Approximate values: calculated results with some random noise added.

For the E_rel (lowest found at r = 3.56 Å, q = +1, zero at the nearest pair) of substitutional N next to substitutional Si in cubic diamond (C), approximate DFT (r2SCAN) yields 1.2 eV.
Approximate DFT (r2SCAN) unrelaxed work of separation for largely disordered Al3Ru on amorphous HfO2 with 4.5 O/nm² between them (remark: a learned potential made the glass): 3.91 J m⁻².
Approximate r2SCAN+rVV10 with HSE06 band edges predicts the CBO (film relative to the substrate) for the cubic MgS (100)/tetragonal Ba2ZnN2 (001) heterojunction to be -0.30 eV.
For the E(0/-1) - E_VBM of a Ca atom occupying a Zr lattice site next to an O vacancy defect in m-ZrO2, approximate hybrid DFT (HSE06) yields about 4.3 eV.
For Mg on In's site next to O on P's site in zinc-blende InP (F-43m), the binding energy of the complex for neutral pair from neutral constituents (> 0 is attractive) at the approximate hybrid DFT (HSE06) level of theory is 2.4 eV.
Within the approximate hybrid DFT (HSE06) approximation, the metastable E_CBM - E(+1/0) for a F atom occupying an O lattice site next to a Ta atom occupying a Hf lattice site in ZrHfO4 (Pc, long-range-ordered alloy) takes the value 0.3 eV.
Next is a N atom occupying an O lattice site next to an O vacancy defect in ZnGaInO4 (P2/m, long-range-ordered alloy) (remark: the host may rearrange around N_O–v_O(+4); N_O–v_O(+4) may not be converged), where approximate DFT (r2SCAN) puts the metastable E(+5/+4) - E_VBM at about -0.67 eV.
For β-In0.5Ga1.5O3/β-Al0.25In0.25Ga1.5O3 on β-In0.5Ga1.5O3(−201) (remark: this method failed a lab check: barrier for holes), the approximate dielectric-dependent hybrid + spin-orbit coupling VBO (first layer relative to the second layer) is about 0.4 eV.
Result for substitutional Se next to N at an interstitial site in Si-I, approximate hybrid DFT (HSE06) level, binding energy of the complex for E_F = E_v + E_g/2 (> 0 is attractive): 1.77 eV.
We consider GaAs0.125Sb0.875/InAs on InAs(001), for which the approximate HSE06 + spin-orbit coupling VBO (first layer relative to the second layer) is 0.47 eV.
The approximate hybrid DFT (HSE06) prediction for the binding energy of the complex for neutral pair from neutral constituents (> 0 is attractive) of S on As's site next to Sn on In's site in CuAu-I ordered InGaAs2 (P-4m2, an ordered alloy) is -1.0 eV.
Here the three-dimensional migration energy for the Mg–vacancy pair moving on the Sn sublattice in rutile SnO2 (P42/mnm, -6 charge state) (remark: r2SCAN's barrier changed by -0.51 eV from the smaller supercell to the larger, so it may not be converged in the cell's size; The guest and the vacancy have formal charges of one sign, so they may repel, and be kept together only by the definition; In r2SCAN a form with the empty site further from the guest, or the host further rearranged, lies up to 1.0 eV below the lowest compact form; In r2SCAN, at the lowest form, a mostly filled level lies 0.35 eV above the host's conduction edge, so with that method's gap the defect may not hold this charge there) is given by approximate DFT (r2SCAN) as about 1.9 eV.
